Machine-learning estimates, not calculations

With ML-estimated r2SCAN+rVV10, we obtain for a cesium hexafluorogermanate (110) [Fm-3m]/InGaSb2(100) [P-4m2] [zincblende (110)] junction an ideal work of separation of 0.3 J/m2. Calculations on a zirconium carbide (100) [Fm-3m]/CaCd2As2(10-11) [P-3m1] junction with ML-estimated r2SCAN+rVV10 (remark: this method failed a lab check: work of separation) yield an ideal work of separation of 0.85 J/m2. Calculations on a MgAg(111) [Pm-3m]/magnesium chloride (0001) [P-3m1] junction with ML-estimated r2SCAN+rVV10 (remark: this method failed a lab check: work of separation) yield an ideal work of separation of 0.21 J/m2. Calculations on P4/mmm BaNb4O6(001) on Fm-3m Ir(110) with ML-estimated r2SCAN+rVV10 yield an ideal work of separation of 2.33 J/m2. Calculations on a Pt2Ge3(100) [Pnma]/silver gallium telluride (110) [I-42d] junction with ML-estimated r2SCAN+rVV10 (remark: this method failed a lab check: work of separation) yield an ideal work of separation of 1.46 J/m2. Calculations on a Cr3C(001) [Pnma]/yttrium monosilicide (001) [Cmcm] junction with ML-estimated r2SCAN+rVV10 yield an ideal work of separation of 3.55 J/m2. With ML-estimated r2SCAN+rVV10, we obtain for a cadmium sulfide (10-10) [P63mc]/indium arsenide (100) [F-43m] junction an ideal work of separation of 0.59 J/m2. Calculations on a lead telluride (100) [Fm-3m]/cadmium sulfide (10-10) [P63mc] junction with ML-estimated r2SCAN+rVV10 yield an ideal work of separation of 0.46 J/m2. Calculations on Cmcm ZrGe2(010) on Pnma Co2Si(001) with ML-estimated r2SCAN+rVV10 yield an ideal work of separation of 3.85 J/m2. Calculations on a ruthenium disulfide (100) [Pa-3]/lanthanum aluminate (01-12) [R-3c] junction with ML-estimated r2SCAN+rVV10 yield an ideal work of separation of 0.69 J/m2. Calculations on a molybdenum dioxide (010) [P21/c]/praseodymium oxyiodide (001) [P4/nmm] junction with ML-estimated r2SCAN+rVV10 (remark: this method failed a lab check: work of separation) yield an ideal work of separation of 0.23 J/m2. Calculations on Im-3m Ta(110) on P-1 Mg2V2O7(001) with ML-estimated r2SCAN+rVV10 (remark: this method failed a lab check: work of separation) yield an ideal work of separation of 2.36 J/m2. Calculations on P63/mmc Tm(0001) on R-3m Ti5Al2C3(0001) with ML-estimated r2SCAN+rVV10 yield an ideal work of separation of 3.2 J/m2. With ML-estimated r2SCAN+rVV10, we obtain for an yttrium dihydride (110) [Fm-3m]/osmium(10-10) [P63/mmc] junction an ideal work of separation of 2.68 J/m2. With ML-estimated r2SCAN+rVV10, we obtain for CuPd(110) on MgWO4(010) (wolframite structure) (remark: this method failed a lab check: a work of adhesion's change between two substrates) an ideal work of separation of 0.8 J/m2. With ML-estimated r2SCAN+rVV10, we obtain for a tin selenide (100) [Pnma]/barium chloride (001) [Pnma] junction an ideal work of separation of 0.33 J/m2. With ML-estimated r2SCAN+rVV10, we obtain for P63/mmc Ti3SiC2(0001) on F-43m InP(111)B (remark: this method failed a lab check: work of separation) an ideal work of separation of 3.72 J/m2. Calculations on P6/mmm ZrB2(11-20) on Pm-3m ScPt3(100) with ML-estimated r2SCAN+rVV10 yield an ideal work of separation of 4.31 J/m2. Calculations on a sodium(110) [Im-3m]/HZO(001) [P21] [ferroelectric hafnia (100)] junction with ML-estimated r2SCAN+rVV10 (remark: this method failed a lab check: work of separation) yield an ideal work of separation of 0.97 J/m2. With ML-estimated r2SCAN+rVV10, we obtain for Ga(010) on In2O3(0001) (corundum structure) (remark: this method failed a lab check: a work of adhesion's change between two substrates) an ideal work of separation of 1.73 J/m2. Calculations on Pa-3 RuSe2(100) on Pm-3m BaSnO3(100) with ML-estimated r2SCAN+rVV10 yield an ideal work of separation of 0.79 J/m2. Calculations on an yttrium antimonide (100) [Fm-3m]/boron nitride (0001) [P63/mmc] junction with ML-estimated r2SCAN+rVV10 (remark: this method failed a lab check: work of separation) yield an ideal work of separation of 0.3 J/m2. Calculations on a tungsten(110) coating on titanium monoboride (210) (FeB type) with ML-estimated r2SCAN+rVV10 (remark: this method has passed no lab check, and failed one on pairs that react) yield an ideal work of separation of 5.01 J/m2. With ML-estimated r2SCAN+rVV10, we obtain for a titanium monoselenide (10-10) [P63/mmc]/strontium cyanamide (11-20) [R-3m] junction (remark: this method failed a lab check: work of separation) an ideal work of separation of 0.54 J/m2.